CdCN2(01-12) on an orthorhombic BiVO4(001) substrate / ML-r2SCAN+rVV10 (remark: this method failed a lab check) / work of separation per unit area: 0.6 J/m^2
P63/mmc MgMoN2(10-12) on Im-3m V(100) / ML-r2SCAN+rVV10 (remark: this method failed a lab check) / work of separation per unit area: 4.2 J/m^2
Mg(0001) on a Zr2Si(001) substrate, coincidence cell 2 / ML-r2SCAN+rVV10 (remark: this method failed a lab check) / work of separation per unit area: 2.4 J/m^2
hexagonal CuAlO2(10-10) on a trigonal SiO2(10-10) substrate / ML-r2SCAN+rVV10 (remark: this method failed a lab check) / work of separation per unit area: 2.1 J/m^2